{"compound": "LaDyCuGa", "space_group": "Amm2, orthorhombic", "method": "ML-r2SCAN", "ε_2^inter(0.5 eV)": 64}
{"compound": "LiHfGaGeBi4", "space_group": "P4/mmm, tetragonal", "method": "ML-r²SCAN+rVV10", "ε_2^inter(0.5 eV)": 75}
{"compound": "La12Al4RuRh3", "space_group": "P4/mbm, tetragonal", "method": "ML-r2SCAN", "ε_2^inter(0.5 eV)": 75}
{"compound": "Y3Al2Zn3", "space_group": "R-3m", "method": "ML-r2SCAN", "ε_2^inter(0.5 eV)": 54}
{"compound": "Ti4BNO2", "space_group": "P-3m1, trigonal", "method": "ML-r2SCAN", "ε_2^inter(0.5 eV)": 51}
{"compound": "Er2Hf2Zn4Cu2Pd9", "space_group": "P21", "method": "ML-r2SCAN", "ε_2^inter(0.5 eV)": 85}
{"compound": "ZnPd2In", "space_group": "Cmcm, orthorhombic", "method": "ML-r2SCAN", "ε_2^inter(0.5 eV)": 47}
{"compound": "Sr6CaGaO3", "space_group": "P2/m, monoclinic", "method": "ML-r2SCAN", "ε_2^inter(0.5 eV)": 22.2}
{"compound": "ScMgPtAl", "space_group": "Cmc21, orthorhombic", "method": "ML-r2SCAN", "ε_2^inter(0.5 eV)": 57}
{"compound": "Ag6CuGe", "space_group": "Amm2, orthorhombic", "method": "ML-r2SCAN", "ε_2^inter(0.5 eV)": 103}
{"compound": "LaCoSb3", "space_group": "C2/m, monoclinic", "method": "ML-r2SCAN", "ε_2^inter(0.5 eV)": 39.3}
{"compound": "Ba2AuSn3", "space_group": "Fmmm, orthorhombic", "method": "ML-r2SCAN", "ε_2^inter(0.5 eV)": 22.8}
{"compound": "Mn2Ni", "space_group": "Pnma, orthorhombic", "method": "ML-r2SCAN", "ε_2^inter(0.5 eV)": 52}
{"compound": "MnFeNi14Ge23Rh14", "space_group": "C2/m, monoclinic", "method": "ML-r2SCAN", "ε_2^inter(0.5 eV)": 48}
{"compound": "Na2ZnInSe4", "space_group": "I-42m, tetragonal", "method": "ML-r2SCAN", "ε_2^inter(0.5 eV)": 8.8}
{"compound": "La2PdAuMg6", "space_group": "P4mm, tetragonal", "method": "ML-r2SCAN", "ε_2^inter(0.5 eV)": 92}
{"compound": "Dy4Se3", "space_group": "R-3m, rhombohedral", "method": "ML-r²SCAN+rVV10", "ε_2^inter(0.5 eV)": 63}
{"compound": "NiAu2Pt9", "space_group": "I41/amd, tetragonal", "method": "ML-r2SCAN", "ε_2^inter(0.5 eV)": 168}
{"compound": "Zr5Co", "space_group": "C2/m, monoclinic", "method": "ML-r2SCAN", "ε_2^inter(0.5 eV)": 91}
{"compound": "Ta2U3Ni3", "space_group": "Pmmm, orthorhombic", "method": "ML-r2SCAN", "ε_2^inter(0.5 eV)": 113}
{"compound": "VTi3As2P2", "space_group": "P3m1, trigonal", "method": "ML-r2SCAN", "ε_2^inter(0.5 eV)": 53}
{"compound": "Ba3Ca5Al3ZnIn12", "space_group": "F-43m, cubic", "method": "ML-r2SCAN", "ε_2^inter(0.5 eV)": 83}
{"compound": "Ti7Fe7In2", "space_group": "I-4m2, tetragonal", "method": "ML-r2SCAN", "ε_2^inter(0.5 eV)": 66}
{"compound": "CaZn2InSb", "space_group": "I4mm", "method": "ML-r2SCAN", "ε_2^inter(0.5 eV)": 17.2}
{"compound": "MgHfZn2", "space_group": "P4/mmm, tetragonal", "method": "ML-r2SCAN", "ε_2^inter(0.5 eV)": 41.3}
{"compound": "As2GaS4", "space_group": "Fd-3m, cubic", "method": "ML-r2SCAN", "ε_2^inter(0.5 eV)": 10.3}
{"compound": "Si3Sb4Ir5Rh", "space_group": "P1, triclinic", "method": "ML-r2SCAN", "ε_2^inter(0.5 eV)": 25.5}
{"compound": "SrLa4Pd4", "space_group": "I4/m", "method": "ML-r2SCAN", "ε_2^inter(0.5 eV)": 55}
{"compound": "Ca2Pd6InGa", "space_group": "C2/m, monoclinic", "method": "ML-r2SCAN", "ε_2^inter(0.5 eV)": 49}
{"compound": "Mg2Rh5Co3", "space_group": "P4/mbm, tetragonal", "method": "ML-r2SCAN", "ε_2^inter(0.5 eV)": 79}
{"compound": "TiMo2In", "space_group": "P4/mmm", "method": "ML-r2SCAN", "ε_2^inter(0.5 eV)": 39.2}